Surrogate-model predictions

[surrogate r2SCAN] C (Fd-3m), mobile interstitial Be [+2], diamond-cubic: long-range migration barrier = 0.86 eV
[ML-HSE06] SiGe, ordered as zinc blende (the real alloy is random), B on Si's site next to Lu on Si's site (remark: shallow levels aren't counted): energy of the +1/0 transition above the valence band top = 0.02 eV
[ML-HSE06] ZrSiO4 (I41/amd), Na on Si's site next to Y on Zr's site: charge-conserving binding energy for Na_Si(+1) + Y_Zr(-1) → Na_Si–Y_Zr(0) = 0.58 eV
[estimated HSE06] wurtzite GaN (P63mc), C_N-Na_Ga pair (remark: shallow levels aren't counted): transition level above valence band (+3/+1) = 1.07 eV
[surrogate HSE06] wurtzite AlN, Mg in place of one Al atom paired with substitutional Na on the Al sublattice: association energy for Mg_Al(0) + Na_Al(0) → Mg_Al–Na_Al(0) = 0.63 eV
[estimated r2SCAN] InP (F-43m), I substituting P and migrating via a P vacancy, q = -1, zinc-blende: migration barrier = 2.63 eV
[surrogate HSE06] baddeleyite-type HfO2, Na atom at an interstitial site beside a Hf vacancy: binding energy of the neutral pair = 5.92 eV
[estimated HSE06] zinc-blende GaAs, B on Ga's site next to Ge on Ga's site: pair binding energy for a Fermi level at the conduction band's bottom = -0.03 eV
[ML-predicted r2SCAN] GaSb, vacancy-assisted Nb on Ga sites (with V_Ga) [+2], zinc-blende: migration enthalpy = 1.84 eV
[surrogate HSE06] silicon, Ga on Si's site next to Se on Si's site: complex binding energy for total charge 0 = 0.99 eV
[surrogate HSE06] β-Ga2O3, nearest-neighbor pair of an extra, interstitial manganese atom and a Ga_i interstitial: complex binding energy, Ga_i(+1) + Mn_i(0) → Ga_i–Mn_i(+1) = 0.56 eV
[ML-predicted HSE06] α-SnO (P4/nmm), nearest-neighbor pair of potassium replacing a tin atom and an arsenic atom occupying an oxygen site: binding energy of the neutral pair = 0.6 eV